Values estimated by a neural network for known or invented materials (not first-principles results)

amorphous Ge83Ta9Al8 oxynitride with 26% N by ML-HSE06 (remark: a learned potential made the glass) → predicted gap with tail states 3.5 eV
amorphous silicon yttrium strontium titanium oxynitride (Si0.38Y0.28Sr0.29Ti0.05O0.938N0.421) by ML-HSE06 (remark: a learned potential made the glass) → predicted gap with tail states 3.7 eV
amorphous SiO2–Al2O3–SrO (69.4 mol% SiO2, 15.6 mol% Al2O3, 15 mol% SrO) by ML-r2SCAN (remark: a learned potential made the glass) → predicted gap with tail states 4.5 eV
amorphous Sc37Y35Ge28 oxide by ML-HSE06 (remark: a learned potential made the glass) → predicted gap with tail states 5.0 eV
a-Sb0.25S0.24Ge0.21Si0.15Te0.15 by ML-HSE06 (remark: a learned potential made the glass) → predicted gap without tail states 1.6 eV
a-La0.4Si0.38Sc0.22O1.69 by ML-HSE06 (remark: a learned potential made the glass) → predicted gap with tail states 5.6 eV
a-Sb0.37Se0.24Si0.2As0.1Te0.09 by ML-HSE06 (remark: a learned potential made the glass) → predicted gap without tail states 1.5 eV
amorphous strontium silicon aluminum oxynitride (Sr0.49Si0.32Al0.19O0.829N0.39) by ML-HSE06 (remark: a learned potential made the glass) → predicted gap with tail states 3.4 eV
a-S0.46As0.17Ge0.15Si0.12Te0.1 by ML-r²SCAN+D3 (remark: a learned potential made the glass) → predicted gap without tail states 1.8 eV
amorphous tantalum silicon lanthanum oxynitride (Ta0.38Si0.32La0.3O1.749N0.194) by ML-HSE06 (remark: a learned potential made the glass) → predicted gap with tail states 4.4 eV
a-Ge0.52Se0.32As0.16 by ML-r²SCAN+D3 (remark: a learned potential made the glass) → predicted gap without tail states 1.3 eV
amorphous As15Sb21Ge14Se43Te7 by ML-r²SCAN+D3 (remark: a learned potential made the glass) → predicted gap without tail states 1.4 eV
a-Mg0.51Al0.42Si0.07O1.28 by ML-r2SCAN (remark: a learned potential made the glass) → predicted gap with tail states 3.7 eV
amorphous tantalum silicon aluminum oxynitride (Ta0.42Si0.39Al0.19O1.538N0.385) by ML-r2SCAN (remark: a learned potential made the glass) → predicted gap with tail states 2.8 eV
a-Te0.47Ge0.29Si0.13As0.11 by ML-HSE06 (remark: a learned potential made the glass) → predicted gap without tail states 1.4 eV
a-SiTiOx (Si:Ti = 96:4) by ML-HSE06 (remark: a learned potential made the glass) → predicted gap with tail states 5.8 eV
a-Al0.66Si0.26Y0.08O1.63 by ML-HSE06 (remark: a learned potential made the glass) → predicted gap with tail states 5.5 eV
amorphous Si50Sc34La16 oxynitride with 35% N by ML-HSE06 (remark: a learned potential made the glass) → predicted gap with tail states 4.2 eV
amorphous Si19Ge4S77 by ML-r²SCAN+D3 (remark: a learned potential made the glass) → predicted gap without tail states 2.7 eV
amorphous Sr46Al40As14 oxide by ML-HSE06 (remark: a learned potential made the glass) → predicted gap with tail states 4.7 eV
a-Se0.44Gd0.17Si0.15Te0.13Sb0.11 by ML-r²SCAN+D3 (remark: a learned potential made the glass) → predicted gap without tail states 1.9 eV
amorphous Ge30Si11As9S39Se11 by ML-r²SCAN+D3 (remark: a learned potential made the glass) → predicted gap without tail states 1.8 eV
a-Se0.54As0.16S0.16Al0.14 by ML-r²SCAN+D3 (remark: a learned potential made the glass) → predicted gap without tail states 1.6 eV
amorphous aluminum silicon yttrium oxynitride (Al0.48Si0.44Y0.08O1.522N0.132) by ML-r2SCAN (remark: a learned potential made the glass) → predicted gap with tail states 3.9 eV